Formula  Space group  System  Functional  Remark  Result
amorphous Zn66W23Si11 oxide  -  -  ML-r²SCAN+rVV10  a learned potential made the glass  ρ 5.60 g/cc
La7Zn2Pt2Rh4  Imm2  -  ML-r2SCAN  -  incompressibility 74 GPa
Be2ClS  Cmmm  (001) slab  ML-r²SCAN+rVV10  -  ionisation energy 5.37 eV
non-crystalline Sc0.72Al0.16Si0.06Ti0.06O1.56  -  -  an ML model of a learned potential  -  ρ 3.64 g/cc
MoPt2Au  P4/mmm  (110) slab  ML-BEEF-vdW, on RPBE's structures  -  CO adsorption energy (BEEF-vdW) -1.39 eV
NbBe2C2  P63/mmc  -  ML-r2SCAN  -  incompressibility 250 GPa
SrFe2O4  P21/m  (100) slab, from the bulk band edges  ML-HSE06  -  ionisation energy 4.47 eV
CuMg14ZnO16  Pmmm  -  ML-r²SCAN+U  -  modulus of rigidity 123 GPa
R-3m LaSb5O12(10-14) on Pnma LaLuO3(001)  -  -  ML-r²SCAN+rVV10 with HSE06 band edges  -  valence band discontinuity ΔEv (positive if higher in LaSb5O12) -1.09 eV
Lu2U3Sn9O21  P1  -  ML-r2SCAN  without LO-TO splitting  top zone-centre optical mode 732 cm⁻¹
a-Fe0.69Si0.19Zr0.12  -  -  ML-r2SCAN  a learned potential made the glass; the modulus is about 15% above a fully relaxed glass's  Young's modulus (Y) 143 GPa
Te4S2O13  Pm  chlorine replacing sulfur  ML-HSE06  further charges may be stable  (1+/0) level relative to the valence band maximum 1.98 eV